Machine-learning estimates, not calculations

With ML-estimated r2SCAN+rVV10, we obtain for WB(001) (I4₁/amd) deposited on YB₂(101̄1) (P6/mmm) an interface separation energy of 3.2 J/m2.